{"compound": "amorphous Sb23Se71Ge6", "method": "ML-r2SCAN with HSE06's shift", "remark": "a learned potential made the glass; this method failed a lab check", "estimated optical band gap (Tauc) [eV]": 1.3}
{"compound": "a-Nb2O5–TiO2 (42.9 mol% Nb2O5, 57.1 mol% TiO2)", "method": "ML-r2SCAN with HSE06's shift", "remark": "a learned potential made the glass; this method failed a lab check", "estimated optical band gap (Tauc) [eV]": 4.1}
{"compound": "a-HfO2–GeO2 (62 mol% HfO2, 38 mol% GeO2)", "method": "ML-r2SCAN with HSE06's shift", "remark": "a learned potential made the glass; this method failed a lab check", "estimated optical band gap (Tauc) [eV]": 5.2}
{"compound": "a-Ge24Te9S67 (at.%)", "method": "ML-r2SCAN with HSE06's shift", "remark": "a learned potential made the glass; this method failed a lab check", "estimated optical band gap (Tauc) [eV]": 1.9}
{"compound": "a-C14Te19Se67 (at.%)", "method": "ML-r2SCAN with HSE06's shift", "remark": "a learned potential made the glass; this method failed a lab check", "estimated optical band gap (Tauc) [eV]": 1.2}
{"compound": "a-HfO2–ZrO2–Al2O3 (58.2 mol% HfO2, 31.9 mol% ZrO2, 9.9 mol% Al2O3)", "method": "ML-r2SCAN with HSE06's shift", "remark": "a learned potential made the glass; this method failed a lab check", "estimated optical band gap (Tauc) [eV]": 5.3}
{"compound": "a-ScO0.6N0.6", "method": "ML-r2SCAN with HSE06's shift", "remark": "a learned potential made the glass; this method failed a lab check", "estimated optical band gap (Tauc) [eV]": 3.2}
{"compound": "a-BaO–SrO (59 mol% BaO, 41 mol% SrO)", "method": "ML-r2SCAN with HSE06's shift", "remark": "a learned potential made the glass; this method failed a lab check", "estimated optical band gap (Tauc) [eV]": 3.4}
{"compound": "a-K2O–HfO2 (35.1 mol% K2O, 64.9 mol% HfO2)", "method": "ML-r2SCAN with HSE06's shift", "remark": "a learned potential made the glass; this method failed a lab check", "estimated optical band gap (Tauc) [eV]": 4.9}
{"compound": "amorphous Hf73B27 oxide", "method": "ML-r2SCAN with HSE06's shift", "remark": "a learned potential made the glass; this method failed a lab check", "estimated optical band gap (Tauc) [eV]": 5.6}
{"compound": "a-SnO2–In2O3–P2O5 (81 mol% SnO2, 13.1 mol% In2O3, 6 mol% P2O5)", "method": "ML-r2SCAN with HSE06's shift", "remark": "a learned potential made the glass; this method failed a lab check", "estimated optical band gap (Tauc) [eV]": 2.5}
{"compound": "a-Bi2O3–TiO2–WO3 (29 mol% Bi2O3, 51.6 mol% TiO2, 19.4 mol% WO3)", "method": "ML-r2SCAN with HSE06's shift", "remark": "a learned potential made the glass; this method failed a lab check", "estimated optical band gap (Tauc) [eV]": 3.7}
{"compound": "amorphous Ga19Te72Se9", "method": "ML-r2SCAN with HSE06's shift", "remark": "a learned potential made the glass; this method failed a lab check", "estimated optical band gap (Tauc) [eV]": 0.7}
{"compound": "a-As9Te50S41 (at.%)", "method": "ML-r2SCAN with HSE06's shift", "remark": "a learned potential made the glass; this method failed a lab check", "estimated optical band gap (Tauc) [eV]": 0.7}
{"compound": "amorphous Si57Sr35Al8 oxynitride with 51% N", "method": "ML-r2SCAN with HSE06's shift", "remark": "a learned potential made the glass; this method failed a lab check", "estimated optical band gap (Tauc) [eV]": 4.5}
{"compound": "a-Ge17Si17Te7Se59 (at.%)", "method": "ML-r2SCAN with HSE06's shift", "remark": "a learned potential made the glass; this method failed a lab check", "estimated optical band gap (Tauc) [eV]": 1.6}
{"compound": "amorphous As9Sb16Te75", "method": "ML-r2SCAN with HSE06's shift", "remark": "a learned potential made the glass; this method failed a lab check", "estimated optical band gap (Tauc) [eV]": 0.5}
{"compound": "a-Si0.95Al0.05O0.63N0.9", "method": "ML-r2SCAN with HSE06's shift", "remark": "a learned potential made the glass; this method failed a lab check", "estimated optical band gap (Tauc) [eV]": 5.0}
{"compound": "a-SiO2–B2O3–GeO2–ZrO2 (56 mol% SiO2, 14.3 mol% B2O3, 22.9 mol% GeO2, 6.9 mol% ZrO2)", "method": "ML-r2SCAN with HSE06's shift", "remark": "a learned potential made the glass; this method failed a lab check", "estimated optical band gap (Tauc) [eV]": 6.2}
{"compound": "a-Ge4As6Te11Se79 (at.%)", "method": "ML-r2SCAN with HSE06's shift", "remark": "a learned potential made the glass; this method failed a lab check", "estimated optical band gap (Tauc) [eV]": 1.2}
{"compound": "a-SnO2–TiO2–WO3 (48 mol% SnO2, 34 mol% TiO2, 18 mol% WO3)", "method": "ML-r2SCAN with HSE06's shift", "remark": "a learned potential made the glass; this method failed a lab check", "estimated optical band gap (Tauc) [eV]": 3.8}
{"compound": "a-SiO2–HfO2 (74 mol% SiO2, 26 mol% HfO2)", "method": "ML-r2SCAN with HSE06's shift", "remark": "a learned potential made the glass; this method failed a lab check", "estimated optical band gap (Tauc) [eV]": 6.3}
{"compound": "a-In22Si16Se62 (at.%)", "method": "ML-r2SCAN with HSE06's shift", "remark": "a learned potential made the glass; this method failed a lab check", "estimated optical band gap (Tauc) [eV]": 1.7}
{"compound": "a-Bi2O3–La2O3–ZrO2–Al2O3 (40.7 mol% Bi2O3, 26.3 mol% La2O3, 30.5 mol% ZrO2, 2.5 mol% Al2O3)", "method": "ML-r2SCAN with HSE06's shift", "remark": "a learned potential made the glass; this method failed a lab check", "estimated optical band gap (Tauc) [eV]": 3.4}